Cs on S's site in CsNaZnS2 in P4/ncc was studied in ML-DD-RSH-CAM (remark: further charges may be stable), where its acceptor level (0/−) above E_v equals 3.9 eV.